1. CuScO(AsO4) (space group P21/c, #14), at a temperature of 300 K: ML-r²SCAN median speed (heat carriers) 2.94 km/s
2. MgZrN2 (space group I-42d, #122), at a temperature of 300 K: ML-r²SCAN median speed (heat carriers) 3.94 km/s
3. CaZrIrO6 (space group P-31c, #163), at a temperature of 300 K: ML-r²SCAN median speed (heat carriers) 2.60 km/s
4. Cs2SnSi3As6 (space group C2/c, #15), at a temperature of 300 K: ML-r²SCAN median speed (heat carriers) 1.47 km/s
5. GaRhS3 (space group R-3, #148), at a temperature of 300 K: ML-r²SCAN median speed (heat carriers) 3.04 km/s
6. TiGeO4 (space group I41/a), at 300 K: ML-r2SCAN+rVV10 median speed (heat carriers) 3.96 km/s
7. K2Cr4CoP6O22 (space group C2/c, #15), at a temperature of 300 K: ML-r2SCAN+U median speed (heat carriers) 2.92 km/s
8. Li2IrTeO6 (space group P-31c, #163), at a temperature of 300 K: ML-r²SCAN median speed (heat carriers) 2.89 km/s
9. GdNi16O21 (space group P31c, #159), at a temperature of 300 K: ML-r2SCAN+U median speed (heat carriers) 3.27 km/s
10. NaNiClF6 (space group P-31c, #163), at a temperature of 300 K: ML-r2SCAN+U median speed (heat carriers) 2.08 km/s
11. Sr2ZnSbAs (space group P21/m, #11), at a temperature of 300 K: ML-r2SCAN+rVV10 median speed (heat carriers) 1.79 km/s
12. CaZrV2O8 (space group I-4m2, #119), at a temperature of 300 K: ML-r²SCAN median speed (heat carriers) 3.57 km/s
13. BeSnN2 (space group Pna21), at 300 K: ML-r²SCAN median speed (heat carriers) 3.66 km/s
14. BaAgAcTe3 (space group P21/m, #11), at a temperature of 300 K: ML-r2SCAN+rVV10 median speed (heat carriers) 1.46 km/s
15. Bi12Cl3O16F (space group P-3m1), at 300 K: ML-r²SCAN median speed (heat carriers) 1.48 km/s
16. AlGeAs (space group P3m1, #156), at a temperature of 300 K: ML-r²SCAN median speed (heat carriers) 2.81 km/s